These notes report only estimates from a machine-learned model of what the named methods would give, not calculations or measurements. Some random noise has been added.

With exchange and correlation described by estimated HSE06, the pair binding energy for neutral pair from neutral constituents (energy released on pairing) for Na on Ge's site next to Pt on Ge's site in diamond-cubic Ge (Fd-3m) is 1.2 eV.
Estimated HSE06 E_bind (neutral defects, energy released on pairing) for Cd on Si's site next to Fe on Si's site in diamond cubic Si (Fd-3m): 0.4 eV.
The entry for a vacancy with one B and three Bi on neighbouring lattice sites in Ge (germanium) records the estimated HSE06 total neutral-cluster binding energy as 5.3 eV.
The E_b for neutral pair from neutral constituents (positive = bound) for the Br–Cr complex (Br_Ge–Cr_Si) in zinc-blende SiGe (ordered arrangement of the alloy atoms), according to estimated HSE06, is 2.1 eV.
Property: binding energy of the complex (positive if bound) for neutral defects; system: the Zr$_{\mathrm{Si}}$–Zr$_{\mathrm{Si}}$ center in zinc-blende SiGe (F-43m, cubic, ordered alloy phase); estimated HSE06 value: 0.31 eV.
Result for a Ru–Sc defect pair (Ru_i–Sc_Si) in zincblende SiGe (chemically ordered alloy), estimated HSE06 level, Eb for neutral pair from neutral constituents (positive means attraction): 1.66 eV.
Estimated HSE06 puts the pairing energy for neutral defects (isolated defects minus complex) for the Ni-Br pair (Ni_{Ge}–Br_{Ge}) in diamond-cubic Ge (No. 227) at about 1.8 eV.
In this work, the Eb (neutral pair from neutral constituents, energy released on pairing) for lithium in an interstitial position neighboring strontium at a substitutional site (Li(i)–Sr(Ge)) in Ge (germanium) at the estimated HSE06 level is about 1.79 eV.
For a nearest-neighbor Pt_Ge–Sn_Si pair in zincblende Si₀.₅Ge₀.₅ (F-43m, ordered arrangement of the alloy atoms), the estimated HSE06 complex binding energy for neutral defects (positive = bound) is about 0.3 eV.
Estimated overall cluster binding energy (all species neutral, positive when more stable than the fully separated parts) for a complex of one vacancy and two P and one Sb on adjoining lattice sites in diamond cubic Si (Fd-3m) (estimated HSE06): about 4.95 eV.
Within the estimated HSE06 approximation, the complex binding energy (energy cost of separating the pair) for neutral defects for a copper-for-silicon substitution adjacent to a palladium-for-silicon substitution in zinc blende SiGe (chemically ordered alloy) takes the value 0.5 eV.
